Surrogate-model predictions

{"formula": "monoclinic HfO2", "case": "In on the Hf sublattice as a nearest neighbour of an extra O atom between lattice sites", "xc": "surrogate HSE06", "energy gain upon In_Hf(-1) + O_i(0) → In_Hf–O_i(-1) [eV]": 0.18}
{"formula": "wurtzite gallium(III) nitride", "sg": "P6₃mc", "case": "In incorporated on the Ga sublattice next to an interstitial vanadium atom", "xc": "ML-HSE06", "Eb (> 0 is attractive) for In_Ga× + vanadiumᵢ• → (In_Ga–vanadiumᵢ)• [eV]": 0.16}
{"formula": "cubic BAs", "case": "C_B substitutional defect directly beside In substituting for B", "xc": "estimated HSE06", "remark": "shallow levels aren't counted", "transition level above valence band (+1/0) [eV]": 1.39}
{"formula": "monoclinic ZrO2", "sg": "P21/c", "case": "F_i interstitial beside Cd at a Zr site", "xc": "ML-HSE06", "remark": "shallow levels aren't counted", "0/-1 charge-state transition energy above the VBM [eV]": 0.96}
{"formula": "SrTiO3", "sg": "I4/mcm", "case": "phosphorus migration by the interstitial mechanism, tetragonal, charge -1", "xc": "surrogate r2SCAN", "migration barrier [eV]": 1.21}
{"formula": "bulk hexagonal BN", "case": "Ca_B-Si_B pair", "xc": "ML-predicted HSE06", "energy released by the reaction Ca_B(-1) + Si_B(-1) → Ca_B–Si_B(-2) [eV]": 0.5}
{"formula": "CSi", "sg": "P63mc", "case": "interstitial vanadium diffusion, 4H, 2+ charge state", "xc": "surrogate r²SCAN", "migration barrier [eV]": 2.98}
{"formula": "zinc-blende InP", "sg": "F-43m", "case": "Ga on the In sublattice as a nearest neighbour of the Al-on-In substitution", "xc": "ML-HSE06", "reaction energy gain for Al_In(0) + Ga_In(0) → Al_In–Ga_In(0) [eV]": -0.04}
{"formula": "alpha-Al2O3", "sg": "R-3c", "case": "Zn atom occupying an Al site beside Be substituting for Al", "xc": "surrogate HSE06", "neutral complex dissociation energy [eV]": 0.56}
{"formula": "In2O3", "case": "substitutional Cu on the In sublattice diffusing with a In vacancy carrying total charge -5, bixbyite", "xc": "ML-HSE06", "rate-limiting migration barrier [eV]": 1.78}
{"formula": "zinc-blende GaAs", "case": "nearest-neighbor pair of silicon replacing an arsenic atom and indium substituting for gallium", "xc": "ML-estimated HSE06", "binding energy (positive if they attract) (In_Ga(0) + Si_As(-1) → In_Ga–Si_As(-1)) [eV]": -0.04}
{"formula": "rock-salt MgO", "case": "B on Mg's site next to La on Mg's site", "xc": "ML-estimated HSE06", "binding energy, neutral complex from neutral partners [eV]": 1.52}
{"formula": "bixbyite Y2O3", "case": "first-neighbour pair formed by Hf on the Y sublattice and the Co_i defect", "xc": "ML-predicted HSE06", "remark": "shallow levels aren't counted", "transition level above valence band (+4/+3) [eV]": 0.6}
{"formula": "alpha-quartz GeO2", "sg": "P3121", "case": "Fe_Ge-Lu_Ge complex", "xc": "surrogate HSE06", "neutral complex dissociation energy [eV]": 1}
{"formula": "CdTe", "sg": "F-43m", "case": "S migration by the interstitial mechanism, zinc-blende, charge 0", "xc": "estimated r2SCAN", "diffusion barrier [eV]": 0.55}
{"formula": "silicon", "case": "Sb on Si's site next to interstitial Na", "xc": "estimated HSE06", "remark": "shallow levels aren't counted", "+2/0 charge-state transition energy above the VBM [eV]": 0.98}
{"formula": "rutile SnO2", "case": "Ge_Sn-Mg_Sn pair", "xc": "estimated HSE06", "complex binding energy for total charge +2 [eV]": 0.31}
{"formula": "α-quartz SiO2", "case": "P_O with a neighbouring V_O, q = -1", "xc": "ML-predicted r2SCAN", "migration barrier [eV]": 4.73}
{"formula": "cuprite Cu2O", "case": "Ca_Cu-H_i pair", "xc": "ML-estimated HSE06", "binding energy (positive if they attract) (Ca_Cu(+1) + H_i(0) → Ca_Cu–H_i(+1)) [eV]": 0.29}
{"formula": "MoS2", "sg": "P63/mmc", "case": "mobile interstitial Cl in the -1 charge state, bulk 2H", "xc": "ML-estimated r2SCAN", "migration barrier [eV]": 1}
{"formula": "α-Ge", "case": "1NN complex of a single S atom replacing Ge with Cl substituting for Ge", "xc": "estimated HSE06", "binding energy of the complex formed via Cl_Ge(+2) + S_Ge(+1) → Cl_Ge–S_Ge(+3) [eV]": 2.07}
{"formula": "orthorhombic Si2N2O", "case": "nearest-neighbour pair of P on the Si sublattice and Se occupying one N site", "xc": "surrogate HSE06", "association energy for P_Si(+1) + Se_N(+1) → P_Si–Se_N(+2) [eV]": -0.89}
{"formula": "hexagonal La2O3", "case": "-4 state of Ag_La bound to a nearest-neighbour La vacancy", "xc": "ML-r2SCAN", "hopping barrier for long-range diffusion [eV]": 1.61}
{"formula": "rhombohedral perovskite LaAlO3", "case": "nearest-neighbor pair of an extra, interstitial Cu atom and Re at a La site", "xc": "surrogate HSE06", "binding energy associated with Re_La(-2) + Cu_i(+1) → Re_La–Cu_i(-1) [eV]": 2.06}
{"formula": "crystalline InGaZnO4, with Ga and Zn ordered in rows", "case": "Fe_Zn-Ti_Zn pair", "xc": "ML-estimated HSE06", "remark": "shallow levels aren't counted", "transition level above valence band (+3/+2) [eV]": 1.44}